# Approximate values from a learned model for real and hypothetical materials (not first-principles results)

formula & space group & system & theory & remark & result \\
\hline
MoNb$_{2}$BaO$_{6}$ & Cmcm & at 300 K & ML-DFT (r2SCAN) & - & isotopically pure lattice thermal conductivity 13.9 W/(m K) \\
crystalline ScTaN$_{2}$ deposited on a-HfO$_{2}$, with 2 interfacial O atoms per nm² & - & - & ML-DFT (r2SCAN) & a learned potential made the glass & unrelaxed work of separation 4.06 J/m² \\
TeS2 & P2/c & - & ML-r²SCAN+rVV10 & - & mean linear thermal expansion at 300 K 22.2 ppm/K \\
Sc2ZrNiIr2Al3 & P-6m2 & - & ML-DFT (r2SCAN) & - & energy of formation -0.86 eV per atom \\
ZnFe$_{2}$P$_{4}$O$_{14}$ & P$\bar{1}$ & - & ML-r²SCAN+U and HSE06 & - & static permittivity 9.7 \\
MAX-phase Ti$_{2}$AlN (10$\bar{1}$0) contact on orthorhombic InGaN$_{2}$ (100) [wurtzite (11-20)] & - & - & ML-r²SCAN+rVV10 with HSE06 band edges & this method failed a lab check & electron barrier -0.21 eV \\
YGa2 on GaP(001) & - & - & ML-r²SCAN with HSE06 band edges & this method failed a lab check & electron barrier 0.96 eV \\
bilayer As$_{2}$Te$_{5}$ & - & - & ML-r²SCAN+rVV10 & this method failed a lab check & work of separation 0.333 J/m² \\
SnScAsO$_{6}$ & P$\bar{3}$1c & - & ML-DFT (r2SCAN) & - & bulk modulus 197 GPa \\
Pb(111) on Sr-ended SrHfO3(010) (orthorhombic perovskite structure) & - & - & ML-r²SCAN+rVV10 & this method failed a lab check & work of separation 0.54 J/m² \\
CoTh$_{2}$N$_{2}$ & I4/mmm & - & ML-DFT (r2SCAN) & - & shear modulus 72 GPa \\
Zn$_{4}$NbTi$_{5}$(110) surface & P4/mmm & - & ML-DFT (r2SCAN) & - & surface energy 1.93 J/m² \\